ML-r²SCAN shifted to the HSE06 gap gives LiBe4FeAsP4 (P-1) a n at 589 nm of 4.18.
ML-r²SCAN+U shifted to the HSE06 gap predicts that VO2F (Pc) has a n at 589 nm of 2.32.
ML-r²SCAN+rVV10 shifted to the HSE06 gap predicts that K2TiI2Br2Cl2 (I4/mmm) has a n at 589 nm of 2.41.
ML-r²SCAN shifted to the HSE06 gap predicts that LiSrH3 (Pm-3m) has a n at 589 nm of 2.07.
ML-r²SCAN+rVV10 shifted to the HSE06 gap gives B3SbCl4F14 (C2/c) a n at 589 nm of 1.55.
ML-r²SCAN+rVV10 shifted to the HSE06 gap predicts that Cs2NbH4Br2 (I4/mmm) has a n at 589 nm of 1.93.
ML-r²SCAN+rVV10 shifted to the HSE06 gap gives Ca2BrClF2 (P4mm) a n at 589 nm of 1.77.
ML-r²SCAN shifted to the HSE06 gap gives Fr2LiRhCl6 (Fm-3m) a n at 589 nm of 1.95.